TaAl₄(0 0 1) slab (Fmmm, orthorhombic); ML-RPBE; adsorption energy of H by RPBE -0.1 eV
amorphous ZrO₂–TiO₂ (91 mol% ZrO₂, 9 mol% TiO₂); ML-DFT (r2SCAN) (remark: a learned potential made the glass); static dielectric constant 24
Sc₁₃Mg₂(1 0 1) slab (P-1, triclinic); ML-DFT (r2SCAN); surface energy 1.2 J/m2
1L α-In₂Se₃ (octahedral In down) supported on Hf(10-10); ML-r²SCAN+rVV10 with HSE06 band edges (remark: this method failed a lab check); electron barrier 0.1 eV
AlInSeS (Immm, orthorhombic); ML-r²SCAN+rVV10; bulk modulus 27 GPa
film of Pt(111) on NbGa₃(001); ML-r²SCAN+rVV10 (remark: this method failed a lab check); work of separation 4.6 J/m²
film of Ca₃VN₃(010) on La₂Zr₂O₇(110), lattice match 2; ML-r²SCAN+rVV10 (remark: this method failed a lab check); work of separation 1.1 J/m²
amorphous Hf₀.₃₉La₀.₃₄Al₀.₂₇O₁.₀₃N₀.₄₄; ML-r²SCAN+rVV10 (remark: a learned potential made the glass); density 6.9 g/cm³
Y4HfAl2CuIr2 (F-43m); ML-DFT (r2SCAN); plasma frequency 2.4 eV
V3Rh on β-Ga2O3(001); ML-DFT (r2SCAN); interface energy 0.2 J/m²
amorphous As42Ga8Te50; ML-r²SCAN+D3 (remark: a learned potential made the glass); formation energy 0.0 eV/atom
CsSm₂LiS₄ (Cmcm, orthorhombic), 300 K; ML-r²SCAN+rVV10; isotopically pure lattice thermal conductivity 2.9 W/(m K)
film of SnO₂(110) on Cu(100); ML-r²SCAN+rVV10 (remark: this method failed a lab check); work of separation 1.8 J/m²
RuSi (C2/m, monoclinic); ML-DFT (r2SCAN); resistivity at 300 K 22 μΩ cm
MgBeZn₂S₂O₂ (P2/m, monoclinic); ML-hybrid DFT (HSE06); predicted band gap 3.6 eV
Zr2Fe3Ge (P63/mmc), (0001) surface; ML-DFT (r2SCAN); work function 3.4 eV
MnSnIn₂ (Immm, orthorhombic); ML-r²SCAN, quasi-harmonic to first order; mean linear thermal expansion at 300 K by r2SCAN 22 10⁻⁶/K
GaAlP2 (P-4m2), Mg on Ga's site; ML-r²SCAN with HSE06 band edges (remark: further charges may be stable); transition level above valence band (0/-1) 0.1 eV
Im-3m Na(110) on P-3m1 Ge2Sb2Te5(0001); ML-r²SCAN+rVV10 (remark: this method failed a lab check); work of separation 0.7 J/m²
Li2CaSiS4 (I-42m), (211) surface; ML-DFT (r2SCAN); ionization potential 5.8 eV
Mg₃BeO₄ (Pmn2₁, orthorhombic), 300 K; ML-DFT (r2SCAN); isotopically pure lattice thermal conductivity 31 W/(m K)
Zn(0001) on Nb2O5(100) (B-type pentoxide structure); ML-r²SCAN+rVV10 with HSE06 band edges; electron barrier 0.3 eV
amorphous Ge₂₁Te₃₇Se₃₀S₁₂ (at.%); ML-r²SCAN with HSE06's shift (remark: a learned potential made the glass; this method failed a lab check); predicted Tauc gap 1.0 eV
film of BiGaO₃(100) on HfSi(001), lattice match 3; ML-r²SCAN+rVV10 (remark: this method failed a lab check); work of separation 2.2 J/m²